A fitted model's guesses for possibly hypothetical materials (not simulated directly).

## SrCa2Sb2 [P-3m1]
ML-r2SCAN and r2SCAN+rVV10 results
static k value: 13

## K3AsS4 [Pnma, #62]
ML-DFT (r2SCAN) results
formation energy per atom: -1.0 eV per atom

## V5Si3–GaN(0001) interface
ML-r2SCAN with HSE06 band edges results
remark: this method failed a lab check
ΦBn: 0.8 eV

## POF [P212121, #19]
ML-r2SCAN+D4 results
K0: 11 GPa

## AuAg3S2 [R32, #155]
ML-r2SCANh results
static k value: 11

## Fd-3m SrPd2(110) on Cmc21 Bi2SiO5(100)
ML-r2SCAN+rVV10 with HSE06 band edges results
remark: this method failed a lab check
ΦBn: 1.0 eV

## Re2La2Ge2P [C2/m, #12]
ML-DFT (r2SCAN) results
plasma energy ħω_p: 2.4 eV

## melt-quenched amorphous SiO2-Ta2O5-Al2O3 (22.7 mol% Ta2O5 and 7.1 mol% Al2O3, balance SiO2)
ML-DFT (r2SCAN) results
remark: a learned potential made the glass
ΔE_form: -2.9 eV per atom